Machine-learning estimates for known or invented materials (not simulated directly).

When Y hopping between interstitial positions in LaY3O6 [P1, no. 1] (ion charge: 3, path: the easiest) is calculated with ML-HSE06 on a learned potential's paths, the migration barrier is 1.43 eV.